At the ML model of the study of adsorption in HSE06 (starting from r2SCAN's structures) level, the (100) surface of Sr2NiTeO6 in I4/m shows a hydrogen adsorption energy calculated with the HSE06 hybrid functional of -1.07 eV.

According to ML-r2SCAN, amorphous Ni68P32 (remark: a learned potential made the glass; the modulus is about 15% above a fully relaxed glass's) has a Young's modulus of elasticity of 124 GPa.

According to ML-r2SCAN+rVV10, SiO2-ZrO2-Al2O3-BaO glass (25.3 mol% ZrO2, 15.4 mol% BaO and 9.9 mol% Al2O3, balance SiO2) (remark: a learned potential made the glass) has a Young's modulus of elasticity of 76 GPa.

According to ML-HSE06, cubic La2Pu2Cd3O10 in P-43m has a predicted band-gap energy of 2.82 eV.

At the ML-r2SCAN+rVV10 with HSE06 band edges level, TiSe2/ML SnS (remark: this method failed a lab check) shows an n-type SBH of 1.88 eV.

At the ML model of a dielectric-dependent hybrid with spin–orbit coupling level, the β-Al1.5In0.25Ga0.25O3–β-Al0.25In0.25Ga1.5O3 heterointerface grown on β-Ga2O3(−201) (remark: this method failed a lab check) shows a valence-band offset (β-Al1.5In0.25Ga0.25O3 minus β-Al0.25In0.25Ga1.5O3) of -0.32 eV.

At the ML-r2SCAN+U and HSE06 level, Mn7FeO10Cl3 in Fm-3m shows an ε_s of 12.2.

At the ML-r2SCAN+rVV10 with HSE06 band edges level, Co(10-10)/ML PdSe2 (remark: this method failed a lab check) shows an n-type SBH of 1.11 eV.